Predictions of a model fitted to DFT for real and hypothetical materials.

[ML-r2SCAN+rVV10] Re2YSiC (Cmcm): G = 86 GPa
[ML-r2SCAN+U] Sc2O(TeO3)2 (C2/c), Sc and O on each other's sites, charge: 0: energy cost of swapping two nearby atoms = 7.81 eV
[ML-DFT (r2SCAN)] crystalline HfWC2 on amorphous ZrO2 (remark: a learned potential made the glass): W_sep (unrelaxed) = 2.20 J/m^2
[ML-r2SCAN+rVV10] TlCd2AgS4 (I-42m), absolute temperature 300 K: isotopically pure κph = 1.58 W/m-K